| Compound | Symmetry | Functional | Result |
|---|---|---|---|
| orthorhombic BeN$_2$Th | #63 | ML-HSE06 | high-frequency dielectric constant ε$_∞$ 6.78 |
| AgCd2AlS4 | I-42m | ML-HSE06 | high-frequency dielectric constant ε$_∞$ 5.08 |
| trigonal BaZnO$_2$ (barium zincate) | #152 | ML-HSE06, on the structure from r2SCAN0 | high-frequency dielectric constant (HSE06) 3.61 |
| monoclinic BiLi$_2$Mn$_3$O$_{10}$Y | #15 | ML-HSE06, on the structure from r2SCAN+U | high-frequency dielectric constant ε$_∞$ 6.12 |
| triclinic O$_{12}$SnW$_4$ | #1 | ML-HSE06 | high-frequency dielectric constant ε$_∞$ 7.90 |
| ZnGe4O9 | R3m | ML-HSE06 | high-frequency dielectric constant ε$_∞$ 3.36 |
| Sr7MnFe6F34 | C2/m | ML-r2SCAN+U and HSE06 | high-frequency dielectric constant ε$_∞$ 2.27 |
| monoclinic Ca$_3$Nb$_2$O$_8$ | #12 | ML-r²SCAN | high-frequency dielectric constant ε$_∞$ 3.47 |
| tetragonal Al$_2$BeGeN$_4$ | #82 | ML-r²SCAN | high-frequency dielectric constant ε$_∞$ 4.60 |
| rhombohedral AlAsSZn | #160 | ML-r²SCAN | electronic dielectric permittivity ε$_{el}$ (r2SCAN meta-GGA) 6.80 |
| monoclinic AgBaLaS$_3$ | #12 | ML-r²SCAN | electronic dielectric permittivity ε$_{el}$ (r2SCAN meta-GGA) 5.99 |
| monoclinic CaSc$_4$Se$_4$SnTe$_4$ | #14 | ML-HSE06 | high-frequency dielectric constant ε$_∞$ 9.2 |